Surrogate-model predictions

At the estimated r²SCAN+rVV10 level, P-6m2 tungsten mononitride (0001)/Fm-3m lead selenide (111) (remark: this method failed a lab check: work of separation) shows a work of separation of 1.3 J/m².

According to estimated r²SCAN+rVV10, P6/mmm TaB2(0001) on P6/mmm YSi2(10-11) has a work of separation of 3.9 J/m².

According to estimated r²SCAN+rVV10, Nb(110) on ZrO2-ended BaZrO3(001) (cubic perovskite structure) (remark: this method failed a lab check: a work of adhesion's change between two substrates) has a work of separation of 1.7 J/m².

At the estimated r²SCAN+rVV10 level, I-43d Sc4C3 (100)/F-43m beryllium selenide (100) shows a work of separation of 2.4 J/m².

At the estimated r²SCAN+rVV10 level, P63/mmc hafnium (10-11)/P-421c Pd4Se (100) shows a work of separation of 4.9 J/m².

According to estimated r²SCAN+rVV10, C2/m HgCdO2 (11-1)/Fm-3m lanthanum phosphide (100) has a work of separation of 1.3 J/m².

At the estimated r²SCAN+rVV10 level, Pm-3n Nb3Te (110)/Pm-3m iron rhodium (111) shows a work of separation of 4.7 J/m².

According to estimated r²SCAN+rVV10, P63/mmc Ho(10-11) on Pnma BaCO3(001) (remark: this method failed a lab check: work of separation) has a work of separation of 1.1 J/m².

According to estimated r²SCAN+rVV10, P-3m1 tin diselenide (0001)/R-3m AgScO2 (0001) has a work of separation of 0.9 J/m².

At the estimated r²SCAN+rVV10 level, P4mm PbTiO3(100) on Fdd2 PdF4(100) shows a work of separation of 1.5 J/m².

At the estimated r²SCAN+rVV10 level, Pm-3m rubidium germanium iodide (100)/P4/nmm praseodymium oxyiodide (001) shows a work of separation of 0.2 J/m².

At the estimated r²SCAN+rVV10 level, Fm-3m hafnium nitride (100)/Fm-3m cadmium fluoride (111) (remark: this method failed a lab check: work of separation) shows a work of separation of 2.3 J/m².

According to estimated r²SCAN+rVV10, the interface between zinc (0001) and titanium disilicide (010) (C54 structure) (remark: this method has passed no lab check, and failed one on pairs that react) has a work of separation of 2 J/m².

At the estimated r²SCAN+rVV10 level, Fm-3m Co2MnSi (110)/Fm-3m lithium bromide (100) (remark: this method failed a lab check: work of separation) shows a work of separation of 0.4 J/m².

At the estimated r²SCAN+rVV10 level, Immm Nb3B4 (001)/Pnma Pt2Ge3 (001) shows a work of separation of 3.5 J/m².

According to estimated r²SCAN+rVV10, P4/mmm NbRu(101) on F-43m AlSb(110) (remark: this method failed a lab check: work of separation) has a work of separation of 2.4 J/m².